## AlIr2Ti (space group Fm-3m, no. 225)
ML-r2SCAN results
imaginary dielectric function ε_2 (interband only) at 2 eV: 15.9

## BiMgAgZn (space group F-43m)
ML-r2SCAN results
imaginary dielectric function ε_2 (interband only) at 2 eV: 29.1

## InNi2Si (space group P4/mmm, no. 123)
ML-r2SCAN results
imaginary dielectric function ε_2 (interband only) at 2 eV: 19.5

## La6Mg8VW7 (space group I4/mmm, no. 139)
ML-r2SCAN results
imaginary dielectric function ε_2 (interband only) at 2 eV: 22.2

## Ga3La2Pd6 (space group P-62m, no. 189)
ML-r2SCAN results
imaginary dielectric function ε_2 (interband only) at 2 eV: 18.4

## Ba6Mg5Sb (space group Immm, no. 71)
ML-r2SCAN results
imaginary dielectric function ε_2 (interband only) at 2 eV: 13.3

## CoGa2Ir (space group P4/mmm, no. 123)
ML-r2SCAN results
imaginary dielectric function ε_2 (interband only) at 2 eV: 17.0

## GaRh11VZn6Zr2 (space group P4/mmm, no. 123)
ML-r2SCAN results
imaginary dielectric function ε_2 (interband only) at 2 eV: 25.4

## Al5CoMn4 (space group P4/mmm, no. 123)
ML-r2SCAN results
imaginary dielectric function ε_2 (interband only) at 2 eV: 17.0

## AuIr4Rh5 (space group P4/mmm, no. 123)
ML-r2SCAN results
imaginary dielectric function ε_2 (interband only) at 2 eV: 32.5

## PdAu2BiAs (space group P4/nmm)
ML-r2SCAN+rVV10 results
imaginary dielectric function ε_2 (interband only) at 2 eV: 22.0

## AuNiSb (space group F-43m, no. 216)
ML-r2SCAN results
imaginary dielectric function ε_2 (interband only) at 2 eV: 17.0